Machine-learning estimates, not calculations

crystal  symmetry  case  functional  remark  result
α-alumina  -  nearest-neighbor Cu_i–Ti_Al pair  ML-predicted HSE  shallow levels aren't counted  transition level above valence band (+1/0) 5.34 eV
hexagonal La2O3  P-3m1  In on La's site next to N on O's site  estimated HSE  -  binding energy (positive if they attract) (In_La(0) + N_O(+2) → In_La–N_O(+2)) 0.82 eV
wurtzite aluminum nitride  -  nearest-neighbor O_i–Te_N pair  ML-predicted HSE  shallow levels aren't counted  transition level above valence band (+3/+2) 0.61 eV
diamond cubic silicon  Fd-3m, No. 227  nearest-neighbor Mn_i–Al_Si pair  ML-estimated HSE  -  binding energy (positive if they attract) (Al_Si(-1) + Mn_i(+2) → Al_Si–Mn_i(+1)) 1.2 eV
beta-Si3N4  P63/m  As on Si's site next to a vacancy of N  ML-HSE  shallow levels aren't counted  transition level above valence band (-2/-3) 4.98 eV
silicon carbide (SiC)  F-43m, No. 216  vacancy-assisted diffusion of substitutional La on C sites, 3C, triply positive  ML-r²SCAN  -  migration barrier 6.15 eV
baddeleyite (zirconia)  -  nearest-neighbor Va_O–Fe_Zr pair  ML-predicted HSE  -  binding energy (positive if they attract) (Fe_Zr(-2) + v_O(+1) → Fe_Zr–v_O(-1)) 1.07 eV
diamond-cubic germanium  Fd-3m, No. 227  nearest-neighbor N_Ge–Cl_Ge pair  ML-predicted HSE  -  binding energy (positive if they attract) (between neutral defects) 2.43 eV
monoclinic hafnium oxide  P21/c, No. 14  nearest-neighbor Sn_Hf–Be_Hf pair  surrogate HSE  shallow levels aren't counted  transition level above valence band (+1/0) 0.73 eV
rutile titanium dioxide  P42/mnm, No. 136  nearest-neighbor Cl_i–Re_Ti pair  surrogate HSE  shallow levels aren't counted  transition level above valence band (+3/+2) 1.94 eV
hafnium silicate (HfSiO4)  I41/amd, No. 141  migration of the Au interstitial, zircon-type, triply positive  ML-HSE  -  migration barrier 0.99 eV
rhombohedral LaAlO3  R-3c  Sb on La's site next to Y on Al's site  surrogate HSE  shallow levels aren't counted  transition level above valence band (0/-2) 4.6 eV
boron arsenide (BAs)  F-43m, No. 216  vacancy-assisted diffusion of substitutional Mo on B sites, zinc-blende, doubly positive  ML-predicted HSE  -  migration barrier 4.13 eV
sinoite (disilicon dinitride oxide)  -  nearest-neighbor Fe_Si–As_N pair  ML-HSE  shallow levels aren't counted  transition level above valence band (0/-1) 2.79 eV
bixbyite In2O3  Ia-3  Ca on In's site next to Hf on In's site  estimated HSE  -  binding energy (positive if they attract) (between neutral defects) 2.53 eV
C  Fd-3m  Mg on C's site next to interstitial N  ML-predicted HSE  -  binding energy (positive if they attract) (Mg_C(0) + N_i(0) → Mg_C–N_i(0)) 4.26 eV
rutile germanium dioxide  P42/mnm, No. 136  nearest-neighbor N_O–Ca_Ge pair  ML-predicted HSE  shallow levels aren't counted  transition level above valence band (+2/+1) 1.24 eV
β-gallium oxide  C2/m, No. 12  nearest-neighbor Sn_Ga–P_O pair  estimated HSE  -  binding energy (positive if they attract) (P_O(-1) + Sn_Ga(+1) → P_O–Sn_Ga(0)) 0.66 eV
zinc-blende GaAs  F-43m  Ag on Ga's site next to Si on Ga's site  surrogate HSE  -  binding energy (positive if they attract) (Fermi level at mid-gap) 0.63 eV
B1 magnesium oxide  -  nearest-neighbor Cd_Mg–Al_Mg pair  ML-predicted HSE  -  binding energy (positive if they attract) (Fermi level at mid-gap) 0.05 eV
boron nitride (BN)  F-43m, No. 216  nearest-neighbor Cl_i–Hf_B pair  ML-HSE  -  binding energy (positive if they attract) (between neutral defects) 2.91 eV
iridium (Ir)  Fm-3m, No. 225  vacancy-assisted diffusion of substitutional Ba on Ir sites, fcc  ML-predicted r²SCAN  -  migration barrier 2.86 eV
IGZO (InGaZnO4)  P2/m, No. 10  nearest-neighbor Ca_Ga–Br_O pair, ordered alloy  surrogate HSE  -  binding energy (positive if they attract) (Br_O(+1) + Ca_Ga(0) → Br_O–Ca_Ga(+1)) 0.75 eV
zinc-blende ZnS  F-43m  K on Zn's site next to Y on Zn's site  estimated HSE  -  binding energy (positive if they attract) (K_Zn(-1) + Y_Zn(+1) → K_Zn–Y_Zn(0)) 0.44 eV
HfZrO4  Pc  S on O's site next to interstitial F, an ordered alloy  estimated HSE  -  binding energy (positive if they attract) (S_O(+4) + F_i(-1) → S_O–F_i(+3)) 1.93 eV
alpha-quartz SiO2  P3221  C on O's site next to Zn on Si's site  ML-HSE  -  binding energy (positive if they attract) (between neutral defects) 5.28 eV
rutile tin dioxide  P42/mnm, No. 136  nearest-neighbor Ta_Sn–C_Sn pair  ML-estimated HSE  -  binding energy (positive if they attract) (Fermi level at mid-gap) 0.51 eV
zinc selenide (ZnSe)  F-43m, No. 216  migration of the P interstitial, zinc-blende, net charge +5  ML-r²SCAN  -  migration barrier 2 eV
alpha-gallium nitride  -  nearest-neighbor Sr_Ga–Sc_Ga pair  surrogate HSE  shallow levels aren't counted  transition level above valence band (+1/0) 0.29 eV
wurtzite zinc oxide  -  nearest-neighbor C_i–Ag_Zn pair  estimated HSE  shallow levels aren't counted  transition level above valence band (0/-1) 2.43 eV
calcium fluoride (CaF2)  Fm-3m, No. 225  migration of the In interstitial, fluorite-type, singly positive  ML-r²SCAN  -  migration barrier 1.11 eV
zincblende gallium phosphide  -  nearest-neighbor Ga_P–Al_Ga pair  surrogate HSE  shallow levels aren't counted  transition level above valence band (0/-1) 0.96 eV